Surrogate-model predictions

Crystal	Method	Remark	Work of separation [J m-2]
trigonal Ag2F (10-10)/C49 HfGe2 (010) junction	ML-predicted r2SCAN+rVV10	-	2.44
Ni (001)/HfO2 (001) (tetragonal zirconia structure) interface	ML-predicted r2SCAN+rVV10	this method failed a lab check: a work of adhesion's change between two substrates	1.63
Cr (110)/IrO2 (101) (rutile structure) interface	ML-predicted r2SCAN+rVV10	this method has passed no lab check, and failed one on pairs that react	4.88
cubic CaTe (100)/cubic PbSe (111) junction	ML-predicted r2SCAN+rVV10	-	0.33